# Output of a DFT surrogate for materials that may not exist

Ca$_7$Pd$_2$Ru$_2$ in P321 by ML-r2SCAN → cohesive energy with spin-orbit coupling 3.41 eV/atom
Co$_8$Ni$_{23}$Ru in P4/mmm by ML-r2SCAN → elastic constant (C66) 137.5 GPa
Na$_2$MgSiSe$_4$ in I$\bar{4}$ by ML-r2SCAN+rVV10 shifted to the HSE06 gap → birefringence at long wavelengths 0.042
Sr2Nb4Re2OF16 in P21 by ML-r2SCAN → predicted least direct gap slope with log volume -0.16 eV
Sc3Ni2Si3 in Cmcm by ML-r2SCAN → interband ε2 (1.25 eV) 24.3
Sc4Tc4Sb3 in P-3m1 by ML-r2SCAN → elastic constant (C12) 103 GPa
beryllium selenide in P6$_3$mc by ML-r2SCAN → electronic polarisability 4.97 Å³ per formula unit
Hf3Ti3Nb3Si4 in C2/m by ML-r2SCAN → absorption of a small sphere in water (700 to 1350 nm) 4.65 μm²/μm³
Li$_7$YTiZnF$_{18}$ in P$\bar{1}$ by ML-r2SCAN+U → elastic constant (C13) 33 GPa
Ti$_4$GeSiC$_2$ in P$\bar{6}$m2 by ML-r2SCAN → absorption of a small sphere in water (400 to 700 nm) 13.2 μm²/μm³
CaZr$_3$Al$_7$Pd$_2$Rh in P3m1 by ML-r2SCAN → interband ε2 (2 eV) 20.3
SnMo$_2$O$_8$ in P$\bar{6}$2m, T/K = 300 by ML-r2SCAN → lattice thermal diffusivity 1.57 mm²/s
Li3Sr2Ge5 in Ibam by ML-r2SCAN → interband ε2 (2 eV) 12.7
Zr$_6$CuAu in P$\bar{3}$1c by ML-r2SCAN → universal anisotropy index 0.273
Ba$_2$Pd$_3$AuPt$_4$ in P$\bar{4}$m2 by ML-r2SCAN → reflectance (550 nm) 53.5 %
Nb$_3$TiB$_4$ in Pm by ML-r2SCAN → lowest plasma frequency 3.43 eV